Within ML-r2SCAN+rVV10, a-Hf₀.₆₅Y₀.₃₅O₁.₈₂₅ (remark: a learned potential made the glass) is found to have a Young's modulus of 136 GPa.
Na₂Se(110) (Fm3̄m) with a TaB₂(101̄1) (P6/mmm) overlayer, lattice match 2 was studied in ML-r2SCAN+rVV10 (remark: this method failed a lab check), where its W_sep equals 0.75 J/m^2.
YCaLa₂Ni [P4/mmm, no. 123] was studied in ML-DFT (r2SCAN), where its plasma frequency ω_p equals 2.84 eV.
Within ML-hybrid DFT (HSE06), S on N's site in Li8N2Po [I41md] (remark: further charges may be stable) is found to have a (1+/0) donor level above the valence band of 2.84 eV.
the PbTiO₃/BaHf₀.₂₅Ti₀.₇₅O₃ heterojunction, (001) orientation, at the in-plane lattice constant of Ba₀.₅Ca₀.₅TiO₃ was studied in an ML model of a dielectric-dependent hybrid + spin-orbit coupling (remark: this method failed a lab check), where its band offset CBM(BaHf₀.₂₅Ti₀.₇₅O₃) − CBM(PbTiO₃) equals -0.07 eV.
Ir₆Pt₂B₈IBr₂ [P1̄, no. 2] was studied in ML-DFT (PBEsol), where its shear modulus equals 20.5 GPa.
Within ML-DFT (r2SCAN), the a-HfO₂–Sc₃Nb interface (remark: a learned potential made the glass) is found to have a rigid work of separation of 4.15 J/m^2.
Within ML-DFT (r2SCAN), the (021) surface of Hf₃GaC [Cmcm, no. 63] is found to have a r2SCAN-calculated hydrogen adsorption energy ΔE_H of -1.30 eV.
KBaSiO₃(OH) [P2₁, no. 4] was studied in ML-DFT (r2SCAN), where its E_f equals -2.59 eV atom⁻¹.
The (110) surface of NiTi₆O₁₂ [I4/m, no. 87] was studied in ML-r2SCAN+U, where its valence band maximum below the vacuum level equals 5.31 eV.
TlCaVO5 [C2/c] was studied in ML-DFT (r2SCAN), where its electron band mass equals 0.85 mₑ.
Within ML-DFT (r2SCAN), AgVPbO5 [C2/c] is found to have a static dielectric constant ε_0 of 18.7.
Within ML-DFT (r2SCAN), YbPdIn₄ [R3̄m, no. 166] is found to have a B_0 of 66 GPa.
W vacancy in W3MoSe8 [P-6m2] (in the growth that favours it most) was studied in ML-r2SCAN+rVV10 with HSE06 band edges (remark: further charges may be stable), where its defect formation energy with E_F halfway between the VBM and CBM equals 3.30 eV.
Within ML-r2SCAN with HSE06 band edges, the LaCu₂/AlGaN₂(101̄0) interface (remark: this method failed a lab check) is found to have an n-type Schottky barrier height of 1.97 eV.
Within ML-r2SCAN with HSE06 band edges, the Bi_Ag defect in AgBiS₂ [R3̄m, no. 166] (remark: further charges may be stable) is found to have a (1+/0) donor level above the valence band of 1.07 eV.
ThCu₂P₂(0001) (P3̄m1) on top of LaSF(001) (P4/nmm) was studied in ML-r2SCAN+rVV10 with HSE06 band edges, where its band offset VBM(ThCu₂P₂) − VBM(LaSF) equals 2.18 eV.
amorphous SiO2/HfO2 with an oxide layer of 75% Sm and 25% Ga was studied in ML-DFT (r2SCAN) (remark: a learned potential made the glass; this method failed a lab check; the HfO2 is largely crystalline), where its ΔV_th equals -0.390 V.
Within ML-revTPSS, Mn2AlGe2 [Cmmm] is found to have a predicted band gap of 0.00 eV.
In0.25Al0.125Ga0.625As/ZnSe on GaAs(001) was studied in ML-HSE06 + spin-orbit coupling (remark: this method failed a lab check), where its band offset CBM(ZnSe) − CBM(In₀.₂₅Al₀.₁₂₅Ga₀.₆₂₅As) equals 0.20 eV.
amorphous Ge94Si6 oxynitride with 27% N was studied in ML-r2SCAN with HSE06's shift (remark: a learned potential made the glass; this method failed a lab check), where its predicted E_Tauc equals 3.68 eV.
RbNa₂Pd₃P₂ [R3̄m, no. 166] was studied in ML-DFT (r2SCAN), where its plasma frequency ω_p equals 4.01 eV.
Zr on In's site in AgInZrS4 [Imma] (in the growth that favours it most) was studied in ML-r2SCAN+rVV10 with HSE06 band edges (remark: further charges may be stable), where its defect formation energy with E_F halfway between the VBM and CBM equals -0.37 eV.
Within ML-HSE06 + spin-orbit coupling, the InAlSb (In content 50%)/In₀.₅Al₀.₅As₀.₂₅Sb₀.₇₅ heterojunction, (110) orientation, at the in-plane lattice constant of In₀.₅Al₀.₅Sb (remark: this method failed a lab check) is found to have a band offset VBM(In₀.₅Al₀.₅Sb) − VBM(In₀.₅Al₀.₅As₀.₂₅Sb₀.₇₅) of 0.06 eV.